# Neural-network predictions (not calculations)

We ran ML-r2SCAN on BaCaAl4F16 (space group P42212) and found that its polaron mass for electrons is 1.6 m_0.
We ran ML-r²SCAN+rVV10 and r²SCAN on hexagonal InS7ScSe4V2W2 (space group P-6m2) and found that its polaron mass for electrons is 1.0 m_0.
When monoclinic F3O3PtSnY (space group P21/c) is calculated with ML-r2SCAN, the polaron mass for electrons is 3.4 m_0.
We ran ML-r²SCAN+U on Rb2NiO2 (space group Immm) and found that its polaron mass for electrons is 8 m_0.
We ran ML-r2SCAN on LaLiSe2 (space group P212121) and found that its polaron mass for electrons is 1.4 m_0.
When orthorhombic Ag2MgS4Sn (space group Pmn21) is calculated with ML-r2SCAN, the polaron mass for electrons is 0.22 m_0.
When rhombohedral CsS2Sc (space group R-3m) is calculated with ML-r²SCAN+rVV10 and r²SCAN, the polaron mass for electrons is 0.8 m_0.
We ran ML-r2SCAN on tetragonal INdO (space group P4/nmm) and found that its polaron mass for electrons is 2.7 m_0.
When orthorhombic Ag2MgS4Ti (space group Pna21) is calculated with ML-r2SCAN, the polaron mass for electrons is 2.0 m_0.
When hexagonal OSeSrZn (space group P63mc) is calculated with ML-r2SCAN, the polaron mass for electrons is 0.25 m_0.
We ran ML-r²SCAN+rVV10 and r²SCAN on orthorhombic FGeN (space group Cmc21) and found that its polaron mass for electrons is 0.5 m_0.
We ran ML-r2SCAN on Sc6SeO12 (space group R-3) and found that its polaron mass for electrons is 3.8 m_0.
When tetragonal Be2GeTe4 (space group I-42m) is calculated with ML-r²SCAN+rVV10 and r²SCAN, the polaron mass for electrons is 0.37 m_0.
We ran ML-r²SCAN+rVV10 and r²SCAN on AgAl5Te8 (space group P-42m) and found that its polaron mass for electrons is 0.4 m_0.
We ran ML-r2SCAN on rhombohedral AgBBa2Cl2O3 (space group R32) and found that its polaron mass for electrons is 1.2 m_0.
We ran ML-r2SCAN on Be2O(SeO4) (space group C2/m) and found that its polaron mass for electrons is 1.6 m_0.